Pt (111)/HfGeO₄ (001) interface by ML-r2SCAN+rVV10 with HSE06 band edges => Ec − EF at the interface 2.47 eV
Zn in Mo at 650 K by ML-r2SCAN => intergranular segregation free energy -0.55 eV
tetragonal Mo₈Mg₃Ca₂₁O₄₈ (I4/mmm) by ML-HSE06 => ε∞ 3.96
orthorhombic Ga₂ZnBeTe₂As₂ (Pmn2₁) by ML-r2SCAN+rVV10 => average electron effective mass 0.200 m_e
orthorhombic actinium sulfide (Pnma), Ac-site Hf by ML-r2SCAN+rVV10 with HSE06 band edges (remark: further charges may be stable) => (−1/0) acceptor level above the valence band 2.27 eV
orthorhombic C₇H₁₄Br₂O₃ (Pmn2₁) by ML-r2SCAN and r2SCAN+rVV10 => ε∞ 2.52
hexagonal rhenium (P6₃/mmc), dilute Fe impurity by ML-r2SCAN => heat of solution ΔH_sol from the pure element 0.32 eV
bilayer PbCr₂Se₄ by ML-r2SCAN+rVV10 (remark: this method failed a lab check) => interfacial work of separation 0.404 J/m^2
K3Zn2Cl2F5 (R-3m), (01-11) surface by ML-r2SCAN => ionization potential 6.27 eV
tetragonal Cu₄Se (P-42₁c), (112) face by ML-r2SCAN => surface energy per unit area 0.74 J/m^2
triclinic Nb₃TaC₄N₁₂ (P-1), (001) face, from the bulk band edges by ML-r2SCAN => ionization potential 6.17 eV
cubic Pd (110) contact to cubic PbSe (100) by ML-r2SCAN+rVV10 with HSE06 band edges (remark: this method failed a lab check) => Ec − EF at the interface 0.05 eV
tetragonal Sn (110) on a rhombohedral GeSb₂Te₄ (0001) substrate by ML-r2SCAN+rVV10 (remark: this method failed a lab check) => separation work 0.42 J/m^2
a-Si₀.₈₄Zn₀.₁₆O₀.₅₁₈N₀.₈₈₂ by ML-r2SCAN+rVV10 (remark: a learned potential made the glass) => density 3.12 g/cm³
Sr3Mg9Zn3Cd9In4 (P4mm), (110) surface by ML-RPBE => RPBE adsorption energy of C 3.26 eV
Lu3In on amorphous HfO2 by ML-r2SCAN (remark: a learned potential made the glass; this method failed a lab check) => WF_eff 3.30 eV
Ca2TaSeO6 (P21/c) by ML-r2SCAN+U => formation enthalpy -2.69 eV per atom
K3Bi3TiS8 (R-3m) by ML-r2SCAN and r2SCAN+rVV10 => total (electronic + ionic) dielectric constant 51.1
Co host with Hg solute at T = 850 K by ML-r2SCAN => intergranular segregation free energy -0.69 eV
Al0.5Ga0.5P/AlAs0.625P0.375 on InP(001) by ML-HSE06 + SOC (remark: this method failed a lab check) => ΔEv (Al₀.₅Ga₀.₅P relative to AlAs₀.₆₂₅P₀.₃₇₅) 0.14 eV
orthorhombic Ga₃Mg₄Si (Pmm2) by ML-r2SCAN => plasma frequency 5.44 eV
orthorhombic AuRb₃Cs₆O (Ama2) by ML-r2SCAN => formation enthalpy -0.32 eV per atom
hexagonal ruthenium (P6₃/mmc), dilute Cr impurity by ML-r2SCAN => heat of solution ΔH_sol from the pure element 0.19 eV
hexagonal Hf₂ScN₃ (P6₃/mmc), neutral missing N atom, N-rich by ML-r2SCAN => ΔEf 4.10 eV
cubic Mo₄InSe₈ (F-43m) by ML-r2SCAN and HSE06 => ε∞ 10.6
P-62m CaP(10-10) on R-3m NaInS2(10-14) by ML-r2SCAN+rVV10 with HSE06 band edges => ΔEv (CaP relative to NaInS₂) 2.20 eV
monoclinic Ca₇FeSb₃Mo₃O₂₀ (C2) by ML-r2SCAN+U => valence-band hole effective mass 6.3 m_e
a-Ti₄₂H₃₈C₂₀ (mass density 2.101 g cm⁻³) by ML-r2SCAN (remark: a learned potential made the glass) => εs 15.9
monoclinic rhodium diarsenide (P2₁/c), As–Rh antisite pair, charge: 0 by ML-r2SCAN => formation energy of a close antisite pair 4.46 eV
monoclinic aluminum sulfide (Cm), (010) face by ML-r2SCAN => surface energy per unit area 0.50 J/m^2
cubic CdNiGe (F-43m) by ML-r2SCAN => plasma frequency 7.34 eV
rhombohedral NiZnO₂ (R-3m), at 300 K by ML-r2SCAN+U => κL (isotopically pure) 11.7 W m⁻¹ K⁻¹